Be4Sn2O7 [#186] by ML-r²SCAN => estimated bandgap energy 3.52 eV
K2BeSi4As4 [P4bm] by ML-r²SCAN and r²SCAN+rVV10 => static dielectric constant ε0 10.2
Ca3VN3 [#63], substitutional C on the N site by ML-HSE06 (remark: further charges may be stable) => charge-state transition level (0/+) referenced to the VBM 0.09 eV
Ir(001)/NiGe(111) interface by ML-r²SCAN+rVV10 (remark: this method failed a lab check) => interfacial cleavage energy 4.12 J/m²
Ca7Sc7Zn7PAu10 [#156] by ML-r²SCAN => estimated bandgap energy 0.00 eV
Ga2GeO5 [#2] by ML-r²SCAN+rVV10 => directionally averaged lattice thermal conductivity κl at 300 K for a monoisotopic composition (Peierls–Boltzmann equation, r2SCAN) 9.7 W/m-K
CuRh(WO4)2 [#12] by ML-r²SCAN => directionally averaged lattice thermal conductivity κl at 300 K for a monoisotopic composition (Peierls–Boltzmann equation, r2SCAN) 3.10 W/m-K
Ac4Al3CrO12 [#196] by ML-r²SCAN => hole effective mass 6.5 m0
Zn8Ge8Sb15As [#5] by ML-HSEsol => estimated bandgap energy 0.52 eV
VSe2/monolayer BiOBr contact by ML-r²SCAN+rVV10 => unrelaxed interfacial cleavage energy 0.24 J/m²
cubic La(111)/cubic NaCl(100) by ML-r²SCAN+rVV10 (remark: this method failed a lab check) => work of separation (WoS) 0.40 J/m²
Mg30CoAlO32 [#123] by ML-r²SCAN+U => CBM effective mass 0.61 m0
SrCaGa4O8 [Imm2] by ML-r²SCAN => ΔHf -2.46 eV atom⁻¹
Mg2Si3Ge3Se10O [C2], temperature: 300 by ML-r²SCAN+rVV10 => directionally averaged lattice thermal conductivity κl at 300 K for a monoisotopic composition (Peierls–Boltzmann equation, r2SCAN) 1.53 W/m-K
K2Ce2SnSe6 [#12], vacant Se site, under the most favorable growth conditions for the defect by ML-r²SCAN+rVV10 with HSE06 band edges (remark: further charges may be stable) => defect formation enthalpy with the Fermi energy at midgap 1.38 eV
Re-doped Ni at 650 K by ML-r²SCAN => intergranular segregation free energy -0.16 eV
Zn2AlSbSe2 [#44] by ML-r²SCAN+rVV10 => directionally averaged lattice thermal conductivity κl at 300 K for a monoisotopic composition (Peierls–Boltzmann equation, r2SCAN) 10.4 W/m-K
glassy Ta19.7Al10.2Si1.9O68.3 by ML-r²SCAN (remark: a learned potential made the glass) => formation energy per atom -2.98 eV atom⁻¹
ZnSeTe (Te content 6.25%)/Al0.125Ga0.875As0.9375Sb0.0625 on GaAs(110) by ML-HSE06 + spin-orbit coupling (remark: this method failed a lab check) => CBO (Al0.125Ga0.875As0.9375Sb0.0625 relative to ZnSe0.9375Te0.0625) 0.02 eV
NaTaO3/LaAl0.25Sc0.75O3 on SrTiO3(001) by an ML model of a dielectric-dependent hybrid + spin-orbit coupling (remark: this method failed a lab check) => VBO (NaTaO3 relative to LaAl0.25Sc0.75O3) -0.33 eV
glassy germanium-tellurium-selenium-sulfur (29 at.% Ge, 10 at.% Te, 41 at.% Se and 20 at.% S) by ML-r²SCAN (remark: a learned potential made the glass) => εs 8.3
BaCaSn2As3P [#4] by ML-GW (G0W0 from r²SCAN) => estimated bandgap energy 1.38 eV
NaSbO3/K0.5Ag0.5Nb0.75Sb0.25O3 on CaTiO3(001) by an ML model of a dielectric-dependent hybrid + spin-orbit coupling (remark: this method failed a lab check) => VBO (NaSbO3 relative to K0.5Ag0.5Nb0.75Sb0.25O3) -1.41 eV
SrBi2O4 [#12], substitutional S on the O site by ML-r²SCAN+rVV10 with HSE06 band edges (remark: further charges may be stable) => charge-state transition level (0/+) referenced to the VBM 0.94 eV